ML estimates (not calculations):

Q: What does ML-HSE06 give for VRb₂Cl₄F₂ in C2/m, no. 12?
A: The predicted band gap is 3.04 eV.

Q: What does ML-r²SCAN give for the AuY₂FeO₆(11̄0) surface in P1̄, no. 2?
A: The ionization energy is 5.72 eV.

Task: estimate the ML-r2SCAN+rVV10 with HSE06 band edges result for Sn(100) on Y2Si2O7(111) (thortveitite structure).
Answer: electron barrier 2.57 eV

Q: What does ML-r²SCAN give for Sn₂OsCoNb₂ in I4̄2d, no. 122?
A: The predicted band gap is 0.00 eV.

Task: estimate the ML-r2SCAN+rVV10 result for La₂BaS₄ in I4̄2d, no. 122.
Answer: formation energy -2.54 eV/atom

Task: estimate the ML-r²SCAN result for the Co₄Ga₈Sc₅Y₁₅(210) surface in Pmc2₁, no. 26.
Answer: work function 3.32 eV

Task: estimate the ML-r²SCAN result for LaCa₃H₉ in P3m1, no. 156.
Answer: mean electron effective mass 0.93 m_e

Task: estimate the ML-r2SCAN with HSE06's shift result for amorphous Hf77Al23 oxynitride with 65% N (remark: a learned potential made the glass; this method failed a lab check).
Answer: predicted Tauc gap 3.15 eV

Task: estimate the ML-HSE06 with spin–orbit coupling result for the InP/AlₓGa₁₋ₓAs (x = 0.5625) interface on InP(001) (remark: this method failed a lab check).
Answer: hole barrier from the first layer into the second -0.31 eV

Q: What does ML-r2SCAN+rVV10 with HSE06 band edges give for the Cr(110)–1L BiOI interface (remark: this method failed a lab check)?
A: The electron barrier is -0.63 eV.

Task: estimate the ML-r2SCAN+rVV10 result for amorphous Al52Si22Lu13Ba13 oxide (remark: a learned potential made the glass).
Answer: density 4.10 g/cm³

Task: estimate the ML-r²SCAN result for the Mg₂SeAl(101̄1) surface in P6₃/mmc, no. 194.
Answer: surface energy 0.52 J/m2

Q: What does ML-HSE06 give for the Hf₂CuO₅(010) surface in Cmcm, no. 63 (from the bulk band edges)?
A: The ionization energy is 7.97 eV.

Task: estimate the ML-r2SCAN with HSE06 band edges result for O_As in zinc diarsenide in P4₃2₁2, no. 96 (remark: further charges may be stable).
Answer: transition level above valence band (0/-1) 0.90 eV

Q: What does ML-r2SCAN+U give for Na₃Ce₂C₄O₁₂Cl in P6₃/mmc, no. 194?
A: The mean electron effective mass is 39 m_e.

Q: What does ML-r²SCAN give for W₃Y₁₃La₅O₃₆ in Pm, no. 6?
A: The mean electron effective mass is 5.3 m_e.

Q: What does ML-HSE06 give for the SeAsS₃(201) surface in C2/m, no. 12 (from the bulk band edges)?
A: The ionization energy is 5.63 eV.

Q: What does ML-r²SCAN give for amorphous Hf43Y34La23 oxynitride with 45% N (remark: a learned potential made the glass)?
A: The static dielectric constant is 23.0.

Task: estimate the ML-r²SCAN result for Sn3Br4F8 in P21/c (remark: without LO-TO splitting).
Answer: highest zone-center phonon frequency 600 cm-1

Q: What does ML-r²SCAN give for sodium orthotantalate in I4̄3m, no. 217?
A: The bulk modulus is 83 GPa.

Task: estimate the ML-r²SCAN result for cobalt containing dissolved selenium at 900 kelvin.
Answer: free energy of segregation to grain boundaries -0.76 eV

Task: estimate the ML-r2SCAN with HSE06 band edges result for a vanadium-for-Sc substitution in ScCuS₂ in P3m1, no. 156 (in the growth that favours it most) (remark: further charges may be stable).
Answer: formation energy with Fermi level in mid gap 0.51 eV

Q: What does ML-r2SCAN+rVV10 give for Sr₄GeP₄ in P4̄3n, no. 218?
A: The bulk modulus is 53 GPa.

Q: What does ML-r2SCAN+rVV10 give for the Fr₂SeBr₄(211) surface in I4/mmm, no. 139 (from the bulk band edges)?
A: The ionization energy is 5.56 eV.

Q: What does ML-r2SCAN+rVV10 with HSE06 band edges give for the cubic CoSi₂(111)/rhombohedral Bi₂Te₃(0001) interface (remark: this method failed a lab check)?
A: The electron barrier is -0.66 eV.

Q: What does ML-HSE06 with spin–orbit coupling give for ZnS0.5Te0.5/Al0.5Ga0.5As on GaAs(001) (remark: this method failed a lab check)?
A: The hole barrier from the first layer into the second is -0.15 eV.

Task: estimate the ML-r2SCAN+rVV10 result for PaPb₂Na₃Te₆ in C2/m, no. 12.
Answer: mean lattice thermal conductivity with one isotope of each element at 300 K by the Boltzmann equation in r2SCAN 0.99 W/(m K)

Q: What does ML-r²SCAN give for the VCu₃SeS₃(112̄3) surface in R3m, no. 160?
A: The surface energy is 0.65 J/m2.

Q: What does an ML model of the study of a defect (r2SCAN, against HSE06's band edges) give for Fe_Sn in Sn₇TiO₁₆ in Immm, no. 71 (remark: further charges may be stable)?
A: The defect's formation energy in mid-gap, under the growth that favours it is 1.23 eV.

Task: estimate the ML-r²SCAN result for Ti₀.₈₅Al₀.₁₃Ba₀.₀₂Ox glass (remark: a learned potential made the glass).
Answer: static dielectric constant 27.1

Task: estimate the ML-r2SCAN+rVV10 with HSE06 band edges result for the Cd(0001)/SrF₂(110) interface.
Answer: electron barrier 3.66 eV

Task: estimate the ML-r2SCAN+rVV10 result for C₇H₅IO₃ in P2₁/c, no. 14.
Answer: hole mass 4.4 m_e